{"formula": "CoFe2N2S (001) surface", "sg": "Pmmn, #59", "xc": "ML-DFT (r2SCAN)", "ionization potential [eV]": 5.23}
{"formula": "CaLaVFeO6 (010) surface", "sg": "Pc, #7", "xc": "ML-DFT (r2SCAN)", "ionization potential [eV]": 4.42}
{"formula": "Lu2O2(SO3)", "sg": "Cmcm, #63", "case": "(110)-oriented surface", "xc": "ML-DFT (r2SCAN)", "ionization potential [eV]": 6.30}
{"formula": "Ho2TeO2 (011) surface", "sg": "Immm, #71", "xc": "ML-DFT (r2SCAN)", "remark": "4f levels left out", "ionization potential [eV]": 4.81}